Estimated by a model fitted to DFT

Compound, Symmetry, Case, Method, Result
bixbyite In2O3, Ia-3, Sr on In's site next to interstitial Li, ML-predicted hybrid DFT (HSE06), binding energy (positive if they attract) (Sr_In(0) + Li_i(+1) → Sr_In–Li_i(+1)) 0.25 eV
α-GaN, -, Br on the N site paired with Se on the N site, ML-hybrid DFT (HSE06), binding energy (positive if they attract) (Br_N(0) + Se_N(+1) → Br_N–Se_N(+1)) 0.03 eV
wurtzite AlN, P6₃mc, Cl on the N site paired with an interstitial H atom, estimated hybrid DFT (HSE06), binding energy (positive if they attract) (Fermi level at mid-gap) 0.87 eV
zinc-blende InP, F-43m, As on P's site next to a vacancy of P, estimated hybrid DFT (HSE06), binding energy (positive if they attract) (Fermi level at the conduction band's bottom) 0.23 eV
Ga1 In1 O4 Zn1, P2/m, "B on the Ga site paired with Sn on the In site, an ordered alloy", ML-predicted hybrid DFT (HSE06), binding energy (positive if they attract) (Fermi level at mid-gap) 0 eV
baddeleyite-type HfO₂, -, interstitial Cu atom paired with an interstitial Li atom, ML-predicted hybrid DFT (HSE06), binding energy (positive if they attract) (between neutral defects) 1.39 eV
CuAu-I ordered InGaAs₂, -, "Be on the Ga site paired with Lu on the Ga site, an ordered alloy", surrogate hybrid DFT (HSE06), binding energy (positive if they attract) (between neutral defects) 0.1 eV
rhombohedral LaAlO₃, R-3c, Sr on the Al site paired with Y on the La site, estimated hybrid DFT (HSE06), binding energy (positive if they attract) (Sr_Al(0) + Y_La(0) → Sr_Al–Y_La(0)) 0.29 eV